Estimated by a model fitted to DFT

| crystal | method | remark | result |
|---|---|---|---|
| cubic SnTe (110) grown on perovskite PrScO$_{3}$ (100) | ML-r2SCAN+rVV10 | - | work of interfacial separation 0.65 J/m² |
| rhombohedral LiPb (01$\bar{1}$2) grown on cubic Ir$_{3}$Ge$_{7}$ (110) | ML-r2SCAN+rVV10 | - | work of interfacial separation 1.59 J/m² |
| Fddd TiGe2(010) on Fm-3m Cu(110) | ML-r2SCAN+rVV10 | - | work of interfacial separation 2.57 J/m² |
| tetragonal TiH$_{2}$ (101) grown on L10 NbIr (100) | ML-r2SCAN+rVV10 | - | work of interfacial separation 3.84 J/m² |
| orthorhombic CsS (101) grown on rhombohedral RbSmO$_{2}$ (10$\bar{1}$4) | ML-r2SCAN+rVV10 | - | work of interfacial separation 0.38 J/m² |
| Fm-3m Pd(110) on Pnma ZrGe(001) | ML-r2SCAN+rVV10 | - | work of interfacial separation 3.66 J/m² |
| cubic MgAg (110) grown on tetragonal TaAs (103) | ML-r2SCAN+rVV10 | - | work of interfacial separation 1.63 J/m² |
| monoclinic TaSe$_{3}$ (10$\bar{2}$) grown on monoclinic Ta$_{2}$Se$_{3}$ (10$\bar{1}$) | ML-r2SCAN+rVV10 | - | work of interfacial separation 0.45 J/m² |
| Pm-3m MgPd(111) on P-3m1 PtSe2(0001) | ML-r2SCAN+rVV10 | - | work of interfacial separation 1.3 J/m² |
| Fd-3m Si(111) on P-3m1 MgI2(0001) | ML-r2SCAN+rVV10 | - | work of interfacial separation 0.3 J/m² |
| Pnma SnS(100) on P-3m1 SrMg2N2(10-11) | ML-r2SCAN+rVV10 | - | work of interfacial separation 0.53 J/m² |
| cubic InAs (100) grown on tetragonal InGaAs$_{2}$ (100) [zincblende (110)] | ML-r2SCAN+rVV10 | - | work of interfacial separation 1.24 J/m² |
| I41md NbP(101) on I4/mmm Bi2O2Se(103) | ML-r2SCAN+rVV10 | this method failed a lab check: work of separation | work of interfacial separation 1.72 J/m² |
| Pnma NiGe(101) on P-3m1 TiTe2(0001) | ML-r2SCAN+rVV10 | - | work of interfacial separation 1 J/m² |
| Pb(001) on GaPO4(01−12) (berlinite structure) | ML-r2SCAN+rVV10 | this method failed a lab check: a work of adhesion's change between two substrates | work of separation (WoS) 0.33 J/m² |
| rhombohedral CdCl$_{2}$ (0001) grown on rhombohedral Sb$_{2}$Te$_{3}$ (0001) | ML-r2SCAN+rVV10 | - | work of interfacial separation 0.21 J/m² |
| orthorhombic HfSi (210) grown on trigonal Ti$_{2}$O (01$\bar{1}$1) | ML-r2SCAN+rVV10 | - | work of interfacial separation 2.71 J/m² |
| bcc Na (110) grown on tetragonal CoPt (100) | ML-r2SCAN+rVV10 | - | work of interfacial separation 2.15 J/m² |
| tetragonal Zr$_{3}$Si (100) grown on tetragonal ZnGa$_{2}$S$_{4}$ (100) | ML-r2SCAN+rVV10 | this method failed a lab check: work of separation | work of interfacial separation 2.36 J/m² |
| bct Pa (110) grown on monoclinic Pd$_{7}$Se$_{2}$ (001) | ML-r2SCAN+rVV10 | - | work of interfacial separation 4.32 J/m² |
| tetragonal W$_{5}$Si$_{3}$ (101) grown on hexagonal WS$_{2}$ (0001) | ML-r2SCAN+rVV10 | this method failed a lab check: work of separation | work of interfacial separation 0.9 J/m² |
| P63/mmc Dy(0001) on Pbam Ru5Si3(110) | ML-r2SCAN+rVV10 | - | work of interfacial separation 4.2 J/m² |
| Pm-3n Mo3Ge(111) on R-3m RbHoO2(0001) | ML-r2SCAN+rVV10 | this method failed a lab check: work of separation | work of interfacial separation 0.5 J/m² |
| orthorhombic ScGe$_{2}$ (021) grown on cubic BaF$_{2}$ (111) | ML-r2SCAN+rVV10 | this method failed a lab check: work of separation | work of interfacial separation 0.52 J/m² |